Machine-learning estimates, not calculations

anatase TiO2 (space group I41/amd), nearest-neighbor pair of a N_i interstitial and La on the Ti site; ML-estimated HSE06; energy lowering upon pairing, La_Ti(-1) + N_i(-1) → La_Ti–N_i(-2) 0.17 eV
wurtzite AlN, Sc-on-Al substitution next to substitutional As on the N site; ML-predicted HSE06; equilibrium binding energy at the valence band's top 0.66 eV
HfSiO4 (space group I41/amd), 1NN complex of Na on the Hf sublattice with one Ti atom in place of a host Hf atom; ML-estimated HSE06; binding energy evaluated at the conduction band's bottom -1.7 eV
rock-salt MgO, nearest-neighbor pair of lutetium substituting for magnesium and gallium at a magnesium site; ML-HSE06; complex binding energy, Ga_Mg(-1) + Lu_Mg(+1) → Ga_Mg–Lu_Mg(0) 0.75 eV